Estimated by a model fitted to DFT

Crystal  Space group  System  Theory  Remark  Result
wurtzite AlN  -  complex of an extra, interstitial Cr atom and a H interstitial  ML-estimated HSE06  shallow levels aren't counted  ε(+3/+2) measured down from the conduction band edge 4.41 eV
zinc-blende ZnSe  -  1NN complex of C occupying one Zn site with the Co_i defect  ML-estimated HSE06  -  binding energy (positive if they attract) (between neutral defects) 1.69 eV
hexagonal La2O3  P-3m1  Be substituting for La next to Sn on the La sublattice  estimated HSE06  shallow levels aren't counted  thermodynamic -2/-4 level above the valence band 4.91 eV
monoclinic HfO2  -  Li_i interstitial beside a Hf interstitial  surrogate HSE06  -  binding energy of the complex formed via Hf_i(-1) + Li_i(+1) → Hf_i–Li_i(0) 0.77 eV